Calculated results with some random noise added

approximate HSE06 gives a complex of magnesium substituting for hafnium and zirconium substituting for hafnium in o-hafnia (space group No. 29) a (0/−2) charge transition level above the VBM of 1.36 eV.